compound; space group; functional; remark; result
BaLaAs2Se6; P2_1/c, No. 14; ML-r²SCAN+rVV10; -; E_form -1.17 eV/atom
BaSrCaSeO6; F-43m, No. 216; ML-r2SCAN; -; r2SCAN-BTE orientationally averaged lattice thermal conductivity at room temperature in the isotopically pure limit 2.10 W/(m K)
KTa0.75Nb0.25O3/Ba0.5Ca0.5HfO3 heterojunction, pseudomorphic on KNbO3(001); -; an ML model of a dielectric-dependent hybrid + SOC; this method failed a lab check; conduction band offset of Ba0.5Ca0.5HfO3 with respect to KTa0.75Nb0.25O3 2.31 eV
amorphous Zn0.42Ge0.26B0.18In0.14O1.42; -; ML-r²SCAN with HSE06's shift; "a learned potential made the glass; this method failed a lab check"; predicted Eg (Tauc) 3.29 eV
C18H18N8CaO2; P-1, No. 2; ML-r²SCAN+rVV10; -; CBM effective mass 7.5 m_0
amorphous Al46K35N19 oxide; -; ML-r²SCAN with HSE06's shift; "a learned potential made the glass; this method failed a lab check"; predicted Eg (Tauc) 4.68 eV
trigonal La2O3 (0001) with a rhombohedral TlBiTe2 (10-14) overlayer, fit 3; -; ML-r²SCAN+rVV10 with HSE06 band edges; -; valence band offset of TlBiTe2 with respect to La2O3 2.03 eV
Sc5Ga2Co4Se16; P4_2nm, No. 102; ML-r2SCAN; -; G 29.0 GPa